# Estimates from a network trained on simulations for possibly hypothetical materials

β-Al<sub>0.75</sub>In<sub>0.5</sub>Ga<sub>0.75</sub>O<sub>3</sub>/β-Al<sub>1.25</sub>In<sub>0.25</sub>Ga<sub>0.5</sub>O<sub>3</sub> (substrate: β-Al<sub>0.25</sub>Ga<sub>1.75</sub>O<sub>3</sub>(001)) was studied in an ML model of a dielectric-dependent hybrid+SOC (remark: this method failed a lab check), where its valence-band edge of β-Al<sub>0.75</sub>In<sub>0.5</sub>Ga<sub>0.75</sub>O<sub>3</sub> above that of β-Al<sub>1.25</sub>In<sub>0.25</sub>Ga<sub>0.5</sub>O<sub>3</sub> equals 0.36 eV.
β-Al<sub>0.25</sub>Ga<sub>1.75</sub>O<sub>3</sub>/β-Ga<sub>2</sub>O<sub>3</sub> (substrate: β-Al<sub>1.25</sub>Ga<sub>0.75</sub>O<sub>3</sub>(001)) was studied in an ML model of a dielectric-dependent hybrid+SOC (remark: this method failed a lab check), where its valence-band edge of β-Al<sub>0.25</sub>Ga<sub>1.75</sub>O<sub>3</sub> above that of β-Ga<sub>2</sub>O<sub>3</sub> equals -0.01 eV.
Within an ML model of a dielectric-dependent hybrid+SOC, LaAl<sub>0.75</sub>Sc<sub>0.25</sub>O<sub>3</sub>/strontium zirconate (substrate: KTaO<sub>3</sub>(001)) (remark: this method failed a lab check) is found to have a valence-band edge of LaAl<sub>0.75</sub>Sc<sub>0.25</sub>O<sub>3</sub> above that of SrZrO<sub>3</sub> of 0.51 eV.
Within an ML model of a dielectric-dependent hybrid+SOC, K<sub>0.5</sub>Ag<sub>0.5</sub>NbO<sub>3</sub>/BaZr<sub>0.75</sub>Ge<sub>0.25</sub>O<sub>3</sub> (substrate: PrScO<sub>3</sub>(001)) (remark: this method failed a lab check) is found to have a valence-band edge of K<sub>0.5</sub>Ag<sub>0.5</sub>NbO<sub>3</sub> above that of BaZr<sub>0.75</sub>Ge<sub>0.25</sub>O<sub>3</sub> of 0.65 eV.
Within an ML model of a dielectric-dependent hybrid+SOC, strontium hafnate/silver tantalate (substrate: KNbO<sub>3</sub>(001)) (remark: this method failed a lab check) is found to have a valence-band edge of SrHfO<sub>3</sub> above that of AgTaO<sub>3</sub> of -0.98 eV.
Within an ML model of a dielectric-dependent hybrid+SOC, β-AlGaO<sub>3</sub>/β-Al<sub>0.5</sub>In<sub>0.25</sub>Ga<sub>1.25</sub>O<sub>3</sub> (substrate: β-Al<sub>0.5</sub>In<sub>0.25</sub>Ga<sub>1.25</sub>O<sub>3</sub>(−201)) (remark: this method failed a lab check) is found to have a valence-band edge of β-AlGaO<sub>3</sub> above that of β-Al<sub>0.5</sub>In<sub>0.25</sub>Ga<sub>1.25</sub>O<sub>3</sub> of -0.30 eV.
KTa<sub>0.25</sub>Nb<sub>0.75</sub>O<sub>3</sub>/calcium zirconate (substrate: K<sub>0.5</sub>Ag<sub>0.5</sub>NbO<sub>3</sub>(001)) was studied in an ML model of a dielectric-dependent hybrid+SOC (remark: this method failed a lab check), where its valence-band edge of KTa<sub>0.25</sub>Nb<sub>0.75</sub>O<sub>3</sub> above that of CaZrO<sub>3</sub> equals 0.40 eV.
Within an ML model of a dielectric-dependent hybrid+SOC, β-Al0.25In0.5Ga1.25O3/β-In0.25Ga1.75O3 on β-Al0.5In0.25Ga1.25O3(010) (remark: this method failed a lab check) is found to have a valence-band edge of β-Al<sub>0.25</sub>In<sub>0.5</sub>Ga<sub>1.25</sub>O<sub>3</sub> above that of β-In<sub>0.25</sub>Ga<sub>1.75</sub>O<sub>3</sub> of 0.17 eV.
β-AlGaO<sub>3</sub>/β-AlIn<sub>0.25</sub>Ga<sub>0.75</sub>O<sub>3</sub> (substrate: β-Ga<sub>2</sub>O<sub>3</sub>(−201)) was studied in an ML model of a dielectric-dependent hybrid+SOC (remark: this method failed a lab check), where its valence-band edge of β-AlGaO<sub>3</sub> above that of β-AlIn<sub>0.25</sub>Ga<sub>0.75</sub>O<sub>3</sub> equals -0.14 eV.
CaZrO3/KNbO3 on Ba0.5Ca0.5HfO3(001) was studied in an ML model of a dielectric-dependent hybrid+SOC (remark: this method failed a lab check), where its valence-band edge of CaZrO<sub>3</sub> above that of KNbO<sub>3</sub> equals -0.69 eV.
Within an ML model of a dielectric-dependent hybrid+SOC, La0.5Y0.5ScO3/K0.5Na0.5TaO3 on SrSnO3(001) (remark: this method failed a lab check) is found to have a valence-band edge of La<sub>0.5</sub>Y<sub>0.5</sub>ScO<sub>3</sub> above that of K<sub>0.5</sub>Na<sub>0.5</sub>TaO<sub>3</sub> of -0.05 eV.
β-In<sub>0.25</sub>Ga<sub>1.75</sub>O<sub>3</sub>/β-In<sub>0.5</sub>Ga<sub>1.5</sub>O<sub>3</sub> (substrate: β-Al<sub>0.5</sub>In<sub>0.25</sub>Ga<sub>1.25</sub>O<sub>3</sub>(010)) was studied in an ML model of a dielectric-dependent hybrid+SOC (remark: this method failed a lab check), where its valence-band edge of β-In<sub>0.25</sub>Ga<sub>1.75</sub>O<sub>3</sub> above that of β-In<sub>0.5</sub>Ga<sub>1.5</sub>O<sub>3</sub> equals -0.07 eV.